Learned estimates of DFT results for materials that may not exist:

| crystal | symmetry | theory | result |
|---|---|---|---|
| Pm-3m Ca3BiN(110) on Fm-3m PbTe(110), fit 2 | - | ML-r2SCAN+rVV10 with HSE06 band edges | VBO (film − the substrate) 1.19 eV |
| SrAg2ZnF6 | P2_1/c, monoclinic | ML-r2SCAN | electron effective mass 0.51 m0 |